Machine-learning estimates, not calculations

With ML-r²SCAN+rVV10, we obtain for Fd-3m Fe3O4(111) on R-3m B13C2(0001) an interface separation energy of 3.73 J/m2.

With ML-r²SCAN+rVV10, we obtain for Si3Ge(210) [diamond structure (310)] deposited on Sr2Sn(001) an interface separation energy of 1.82 J/m2.

Calculations on SnO(001) deposited on LiF(100) with ML-r²SCAN+rVV10 yield an interface separation energy of 0.22 J/m2.

Calculations on P6322 Ni3N(11-21) on Pnma TiB(001) with ML-r²SCAN+rVV10 yield an interface separation energy of 5.12 J/m2.

Calculations on Cr2AlC(0001) deposited on Nb3Al2C(100) with ML-r²SCAN+rVV10 yield an interface separation energy of 4.66 J/m2.

With ML-r²SCAN+rVV10, we obtain for I4/mmm NbGa3(112) on P6/mmm YSi2(10-10) an interface separation energy of 1.88 J/m2.

With ML-r²SCAN+rVV10, we obtain for TiS2(0001) deposited on CuRhO2(10-14) an interface separation energy of 0.41 J/m2.

Calculations on P42/n Zr3Ge(100) on Pca21 CoAsS(010) with ML-r²SCAN+rVV10 (remark: this method failed a lab check: work of separation) yield an interface separation energy of 3.55 J/m2.

Calculations on tetragonal PbTiO3(100) deposited on LaGaO3(100) with ML-r²SCAN+rVV10 yield an interface separation energy of 1.87 J/m2.

With ML-r²SCAN+rVV10, we obtain for P63/mmc Zr(0001) on P6/mmm HfB2(0001) an interface separation energy of 8.06 J/m2.

With ML-r²SCAN+rVV10, we obtain for Ru2Si(010) deposited on YFeO3(100) (remark: this method failed a lab check: work of separation) an interface separation energy of 2.12 J/m2.

Calculations on PdSb2(100) deposited on SrNbO3(010) with ML-r²SCAN+rVV10 yield an interface separation energy of 1.29 J/m2.